Properties predicted by machine learning

compound & space group & method & energy offset of the second conduction band from the first [eV] \\
\hline
triclinic Rb2Na4W3Se12 & P1 & ML-r²SCAN+rVV10 & 0.1 \\